Formula; Space group; Functional; Result
Cs2LiBrBi2; Ibam; ML-r2SCAN with spin–orbit coupling; spin-splitting coefficient α for conduction electrons 0.0000 eV Å
V2Ni3Rh3; Pmmm; ML-r2SCAN meta-GGA; largest intraband plasma frequency 3.87 eV
La2Rh7In; P-4m2; ML-r2SCAN meta-GGA; interband contribution to ε2 at 1.5 eV 36.2
Ca6Cu8Ni3Pd7; P321; ML-r2SCAN meta-GGA; RMS Fermi velocity 3.83 ×10⁵ m/s
lead(001) on top of PtCoO2(11−20); -; ML-r2SCAN+rVV10; vertical distance across the interface 2.00 Å
FePt3Al2; P4/mmm; ML-r2SCAN meta-GGA; hyperbolic spectral bandwidth Δ(ħω) 0.000 eV
HgCd3Se8; R-3; ML-r2SCAN+rVV10; Young modulus 52 GPa
AlAs0.625Sb0.375/In0.125Al0.0625Ga0.8125As0.1875P0.8125 on InP(110); -; ML-HSE06 with spin–orbit coupling; estimated band gap Eg of AlAs0.625Sb0.375 1.57 eV
Sc2O2S; P-3m1; ML-r2SCAN meta-GGA; Poisson ratio 0.269
HfGa6Cu4RePd8; P-3m1; ML-r2SCAN meta-GGA; interband contribution to ε2 at 1.25 eV 29.8
Rb8OF3Cl3; R-3m; ML-r2SCAN+rVV10; energy separation between the two highest valence bands 0.001 eV
Ca6Th4Si2Po3O25; P-1; ML-r2SCAN meta-GGA; estimated min. direct gap (incl. SOC) 1.85 eV